Estimated by a model fitted to DFT

The In_C–C_Si complex in 4H-silicon carbide [P6_3mc, No. 186] was studied in ML-HSE06, where its binding energy Eb ((C_Si–In_C)⁺ from C_Si⁰ + In_C⁺, energy cost of separating the pair) equals 2.23 eV.
Within ML-predicted HSE06, Ag on Al's site next to Li on Al's site in wurtzite AlN [P63mc] is found to have a binding energy Eb (neutral defects, energy cost of separating the pair) of 0.84 eV.
Ba on Zr's site next to N on O's site in monoclinic ZrO2 [P21/c] was studied in ML-HSE06, where its binding energy Eb ((Ba_Zr–N_O)³⁺ from Ba_Zr⁰ + N_O³⁺, energy cost of separating the pair) equals 2.92 eV.
The Zn_Ga–Sb_Ga complex in IGZO [P2/m, No. 10] (alloy with ordered site occupancy) was studied in ML-predicted HSE06, where its binding energy Eb (EF at midgap, energy cost of separating the pair) equals 0.85 eV.
Within ML-predicted HSE06, the Va_Al–Sn_Al complex in corundum (aluminum oxide) is found to have a binding energy Eb ((Sn_Al–Va_Al)⁺ from Sn_Al⁺ + Va_Al⁰, energy cost of separating the pair) of 0.79 eV.
A vacancy of As next to interstitial Li in zinc-blende GaAs [F-43m] was studied in surrogate HSE06, where its binding energy Eb ((Va_As–Li_i)²⁻ from Va_As⁻ + Li_i⁺ + 2 e⁻, energy cost of separating the pair) equals 0.98 eV.
Within surrogate HSE06, the Na_B–As_B complex in c-boron nitride is found to have a binding energy Eb (EF at midgap, energy cost of separating the pair) of 2.83 eV.
Ag on Ga's site next to interstitial C in wurtzite GaN [P63mc] was studied in ML-HSE06, where its binding energy Eb ((Ag_Ga–C_i)⁰ from Ag_Ga⁻ + C_i⁺, energy cost of separating the pair) equals 2.5 eV.
Within estimated HSE06, the W_Hf–P_Hf complex in o-hafnia [Pca2_1, No. 29] is found to have a binding energy Eb (neutral defects, energy cost of separating the pair) of 0.43 eV.
The Si_i–Ni_i complex in silicon was studied in ML-HSE06, where its binding energy Eb ((Ni_i–Si_i)⁻ from Ni_i⁰ + Si_i⁻, energy cost of separating the pair) equals 0.84 eV.
Within ML-predicted HSE06, the Mg_Ga–Cu_Ga complex in beta-gallium(III) oxide [C2/m, No. 12] is found to have a binding energy Eb (Fermi level at the host's own trapped hole's level, energy cost of separating the pair) of 0.36 eV.
Within ML-predicted HSE06, the Hf_Zr–Al_Zr complex in HZO [Pc, No. 7] (alloy with ordered site occupancy) is found to have a binding energy Eb ((Al_Zr–Hf_Zr)⁰ from Al_Zr⁰ + Hf_Zr⁰, energy cost of separating the pair) of 0.09 eV.
Within ML-HSE06, the Be_W–As_W complex in 2H-tungsten disulphide [P6_3/mmc, No. 194] is found to have a binding energy Eb ((As_W–Be_W)²⁻ from As_W⁻ + Be_W⁻, energy cost of separating the pair) of -0.1 eV.
Within ML-estimated HSE06, Ge on Ce's site next to interstitial N in ceria (CeO2) [Fm-3m] is found to have a binding energy Eb ((Ge_Ce–N_i)²⁺ from Ge_Ce⁰ + N_i²⁺, energy cost of separating the pair) of 1.16 eV.
Within ML-estimated HSE06, the Mg_Zn–I_O complex in zinc(II) oxide is found to have a binding energy Eb ((I_O–Mg_Zn)⁺ from I_O⁺ + Mg_Zn⁰, energy cost of separating the pair) of 0.01 eV.
Within ML-HSE06, S on O's site next to a vacancy of In in bixbyite In2O3 [Ia-3] is found to have a binding energy Eb ((S_O–Va_In)²⁺ from S_O²⁺ + Va_In⁰, energy cost of separating the pair) of 4.68 eV.
Within ML-HSE06, the S_As–Mo_Ga complex in CuAu-type InGaAs2 (alloy with ordered site occupancy) is found to have a binding energy Eb ((Mo_Ga–S_As)⁰ from Mo_Ga⁰ + S_As⁺ + e⁻, energy cost of separating the pair) of 0.26 eV.
The Nb_Y–As_O complex in cubic yttria [Ia-3, No. 206] was studied in ML-estimated HSE06, where its binding energy Eb ((As_O–Nb_Y)⁺ from As_O⁻ + Nb_Y²⁺, energy cost of separating the pair) equals 1.74 eV.
Within estimated HSE06, the N_i–B_Si complex in alpha-quartz silicon dioxide is found to have a binding energy Eb (EF at midgap, energy cost of separating the pair) of 1.47 eV.
The Si_Ge–Pd_Ge complex in germanium was studied in ML-HSE06, where its binding energy Eb ((Pd_Ge–Si_Ge)⁰ from Pd_Ge⁰ + Si_Ge⁰, energy cost of separating the pair) equals 0.07 eV.
Within ML-HSE06, the Mo_Ga–B_Ga complex in gallium(III) phosphide is found to have a binding energy Eb (neutral defects, energy cost of separating the pair) of 0.1 eV.
Within estimated HSE06, the Sn_Si–C_N complex in β-silicon nitride is found to have a binding energy Eb ((C_N–Sn_Si)³⁻ from C_N⁻ + Sn_Si²⁻, energy cost of separating the pair) of -1.09 eV.
Within ML-predicted HSE06, the Cl_Se–Ba_W complex in 2H-tungsten diselenide [P6_3/mmc, No. 194] is found to have a binding energy Eb ((Ba_W–Cl_Se)³⁻ from Ba_W³⁻ + Cl_Se⁰, energy cost of separating the pair) of 1.63 eV.
The N_i–In_Zn complex in zinc(II) selenide was studied in surrogate HSE06, where its binding energy Eb (EF at the VBM, energy cost of separating the pair) equals -0.36 eV.